Estimates for ideal, clean interfaces

When P4/mmm TiAl(101) on R-3m B(01-12) is calculated with ML-predicted r²SCAN+rVV10 (remark: this method failed a lab check: work of separation), the work of separation is 3.94 J/m². When R-3m Bi(0001) on Fm-3m CeO2(111) is calculated with ML-predicted r²SCAN+rVV10 (remark: this method failed a lab check: work of separation), the work of separation is 0.44 J/m².